LaIn$_{0.75}$Al$_{0.25}$O$_{3}$/Sr$_{0.5}$Pb$_{0.5}$Sn$_{0.5}$Ti$_{0.5}$O$_{3}$ (substrate: NdScO$_{3}$(001)) by an ML model of a dielectric-dependent hybrid + SOC (remark: this method failed a lab check) -> CBO (Sr$_{0.5}$Pb$_{0.5}$Sn$_{0.5}$Ti$_{0.5}$O$_{3}$ relative to LaAl$_{0.25}$In$_{0.75}$O$_{3}$) -1.09 eV
Bi$_{0.5}$Y$_{0.5}$ScO$_{3}$/BiAlO$_{3}$ (substrate: PbHfO$_{3}$(001)) by an ML model of a dielectric-dependent hybrid + SOC (remark: this method failed a lab check) -> CBO (BiAlO$_{3}$ relative to Y$_{0.5}$Bi$_{0.5}$ScO$_{3}$) -1.56 eV
β-Ga$_{1.75}$In$_{0.25}$O$_{3}$/β-Ga$_{0.5}$Al$_{1.5}$O$_{3}$ (substrate: β-Al$_{2}$O$_{3}$($\bar{2}$01)) by an ML model of a dielectric-dependent hybrid + SOC (remark: this method failed a lab check) -> CBO (β-Al$_{1.5}$Ga$_{0.5}$O$_{3}$ relative to β-In$_{0.25}$Ga$_{1.75}$O$_{3}$) 1.46 eV
Sr$_{0.5}$Ba$_{0.5}$HfO$_{3}$/LaGaO$_{3}$ (substrate: Ba$_{0.5}$Sr$_{0.5}$ZrO$_{3}$(001)) by an ML model of a dielectric-dependent hybrid + SOC (remark: this method failed a lab check) -> CBO (LaGaO$_{3}$ relative to Ba$_{0.5}$Sr$_{0.5}$HfO$_{3}$) -0.47 eV
LaSc$_{0.25}$Ga$_{0.75}$O$_{3}$/PbGe$_{0.75}$Hf$_{0.25}$O$_{3}$ (substrate: AgTaO$_{3}$(001)) by an ML model of a dielectric-dependent hybrid + SOC (remark: this method failed a lab check) -> CBO (PbHf$_{0.25}$Ge$_{0.75}$O$_{3}$ relative to LaGa$_{0.75}$Sc$_{0.25}$O$_{3}$) -2.49 eV
BaSnO3/KNb0.25Sb0.75O3 on KTa0.75Nb0.25O3(001) by an ML model of a dielectric-dependent hybrid + SOC (remark: this method failed a lab check) -> CBO (KNb$_{0.25}$Sb$_{0.75}$O$_{3}$ relative to BaSnO$_{3}$) -0.61 eV
KSb$_{0.75}$Ta$_{0.25}$O$_{3}$/SrTi$_{0.25}$Zr$_{0.75}$O$_{3}$ (substrate: SrZrO$_{3}$(001)) by an ML model of a dielectric-dependent hybrid + SOC (remark: this method failed a lab check) -> CBO (SrZr$_{0.75}$Ti$_{0.25}$O$_{3}$ relative to KTa$_{0.25}$Sb$_{0.75}$O$_{3}$) 2.34 eV
β-Al0.5Ga1.5O3/β-Al0.5In0.25Ga1.25O3 on β-In0.25Ga1.75O3(010) by an ML model of a dielectric-dependent hybrid + SOC (remark: this method failed a lab check) -> CBO (β-Al$_{0.5}$In$_{0.25}$Ga$_{1.25}$O$_{3}$ relative to β-Al$_{0.5}$Ga$_{1.5}$O$_{3}$) -0.19 eV
PbTiO$_{3}$/CaTi$_{0.75}$Hf$_{0.25}$O$_{3}$ (substrate: CaHf$_{0.75}$Ge$_{0.25}$O$_{3}$(001)) by an ML model of a dielectric-dependent hybrid + SOC (remark: this method failed a lab check) -> CBO (CaHf$_{0.25}$Ti$_{0.75}$O$_{3}$ relative to PbTiO$_{3}$) 0.42 eV
β-AlGa$_{0.75}$In$_{0.25}$O$_{3}$/β-AlGaO$_{3}$ (substrate: β-Al$_{1.25}$Ga$_{0.75}$O$_{3}$(001)) by an ML model of a dielectric-dependent hybrid + SOC (remark: this method failed a lab check) -> CBO (β-AlGaO$_{3}$ relative to β-AlIn$_{0.25}$Ga$_{0.75}$O$_{3}$) 0.49 eV
KNbO3/Ca0.5Pb0.5Hf0.75Ti0.25O3 on BiScO3(001) by an ML model of a dielectric-dependent hybrid + SOC (remark: this method failed a lab check) -> CBO (Ca$_{0.5}$Pb$_{0.5}$Hf$_{0.75}$Ti$_{0.25}$O$_{3}$ relative to KNbO$_{3}$) 1.42 eV
β-Al$_{0.25}$In$_{0.25}$Ga$_{1.5}$O$_{3}$/β-Ga$_{1.5}$Al$_{0.5}$O$_{3}$ (substrate: β-Al$_{1.5}$Ga$_{0.5}$O$_{3}$(010)) by an ML model of a dielectric-dependent hybrid + SOC (remark: this method failed a lab check) -> CBO (β-Al$_{0.5}$Ga$_{1.5}$O$_{3}$ relative to β-Al$_{0.25}$In$_{0.25}$Ga$_{1.5}$O$_{3}$) 0.60 eV
NaSb$_{0.5}$Ta$_{0.5}$O$_{3}$/Sr$_{0.5}$Pb$_{0.5}$Sn$_{0.75}$Ge$_{0.25}$O$_{3}$ (substrate: PrScO$_{3}$(001)) by an ML model of a dielectric-dependent hybrid + SOC (remark: this method failed a lab check) -> CBO (Sr$_{0.5}$Pb$_{0.5}$Sn$_{0.75}$Ge$_{0.25}$O$_{3}$ relative to NaTa$_{0.5}$Sb$_{0.5}$O$_{3}$) -0.85 eV
β-In0.25Ga1.75O3/β-Al0.25In0.5Ga1.25O3 on β-Al1.25In0.5Ga0.25O3(010) by an ML model of a dielectric-dependent hybrid + SOC (remark: this method failed a lab check) -> CBO (β-Al$_{0.25}$In$_{0.5}$Ga$_{1.25}$O$_{3}$ relative to β-In$_{0.25}$Ga$_{1.75}$O$_{3}$) -0.05 eV
BaGe$_{0.5}$Sn$_{0.5}$O$_{3}$/LaInO$_{3}$ (substrate: LaScO$_{3}$(001)) by an ML model of a dielectric-dependent hybrid + SOC (remark: this method failed a lab check) -> CBO (LaInO$_{3}$ relative to BaSn$_{0.5}$Ge$_{0.5}$O$_{3}$) 3.21 eV
BaSnO$_{3}$/LaScO$_{3}$ (substrate: Ca$_{0.5}$Pb$_{0.5}$HfO$_{3}$(001)) by an ML model of a dielectric-dependent hybrid + SOC (remark: this method failed a lab check) -> CBO (LaScO$_{3}$ relative to BaSnO$_{3}$) 3.38 eV